Machine-learning estimates for known or invented materials (not calculations).

At the ML-r²SCAN level, a dilute Y dopant in In (indium) [I4/mmm] shows a heat of solution from its element of -1.50 eV.

At the ML-r²SCAN level, ScZrAgGa [F-43m] shows an estimated band gap of 0.00 eV.

At the ML-r²SCAN level, the Hg–Ta exchange defect in TaEr3Hg2 [Cmmm] (charge: 0) shows an energy to exchange two nearby atoms of 0.24 eV.

At the ML-r²SCAN with HSE06 band edges level, the point defect Zr_Ga in CaGa2Se4 (calcium selenogallate) [Fddd] (remark: further charges may be stable) shows a transition level above valence band (0/-1) of 2.75 eV.

At the ML-r²SCAN+rVV10 level, IGZO glass (Ga:In:Zn = 40:34:26) (remark: a learned potential made the glass) shows a density of 5.93 g/cm³.

At the ML-r²SCAN level, Sr2AgIn [P2_1/m] shows a bulk modulus of 27.9 GPa.

According to ML-r²SCAN+rVV10, Na5USe5 [C2/m] (remark: without LO-TO splitting) has a highest zone-center phonon frequency of 233 cm⁻¹.

According to ML-r²SCAN+rVV10 with HSE06 band edges, I-43d Cu15Si4(110) on P42/ncm AuI(001) (remark: this method failed a lab check) has an electron barrier of 1.16 eV.

At the ML-r²SCAN+rVV10 with HSE06 band edges level, I4/mcm V5Si3(110) on P42/nmc ZrO2(100) (remark: this method failed a lab check) shows an electron barrier of 1.27 eV.

At the ML-r²SCAN level, FeIr2Ni2Zn [P4mm] shows a formation energy of -0.10 eV per atom.

At the ML-r²SCAN+rVV10 with HSE06 band edges level, the CuZn(110)–LiGaO2(010) (β-NaFeO2 type) interface shows an electron barrier of 1.66 eV.

At the ML-r²SCAN+rVV10 with HSE06 band edges level, P4/nmm LaOBr(001) on Fm-3m PbTe(111) shows a valence offset (film less substrate) of -3.53 eV.

According to ML-r²SCAN with HSE06 band edges, a ZrIr2/InAs(110) Schottky contact (remark: this method failed a lab check) has an electron barrier of -0.51 eV.

According to ML-r²SCAN, an YRh/3C-SiC(110) Schottky contact has an interface energy of 1.47 J/m².

At the ML-r²SCANh level, InB7N8 [Cm] shows an electronic permittivity of 4.08.

At the ML-r²SCAN level, YTa3O9 [P2_1] shows a hole mass of 4.2 m_e.